Surrogate-model predictions

oP10-CrB4(001)/L12 ScRh3(111) stack
functional: ML-predicted r2SCAN+rVV10
W_sep: 4.92 J/m²

monoclinic TiO(20-1)/cubic YbHg(110) stack
functional: ML-predicted r2SCAN+rVV10
W_sep: 1.71 J/m²

rhombohedral Ga2O3(01-12)/orthorhombic CrSBr(001) stack
functional: ML-predicted r2SCAN+rVV10
W_sep: 0.33 J/m²

rhombohedral Bi(01-12)/cubic ZrC(100) stack
functional: ML-predicted r2SCAN+rVV10
W_sep: 1.58 J/m²

Fm-3m Pt(111) on I-43d Y2C3(110)
functional: ML-predicted r2SCAN+rVV10
W_sep: 3.6 J/m²

orthorhombic NbB(001)/SiO2(101) [P4_12_12] stack
functional: ML-predicted r2SCAN+rVV10
remark: this method failed a lab check: work of separation
W_sep: 2.53 J/m²

fcc Cu(111)/cubic ZrIr3(110) stack
functional: ML-predicted r2SCAN+rVV10
W_sep: 3.89 J/m²

orthorhombic NbB(010)/tetragonal KInTe2(110) stack
functional: ML-predicted r2SCAN+rVV10
remark: this method failed a lab check: work of separation
W_sep: 2.15 J/m²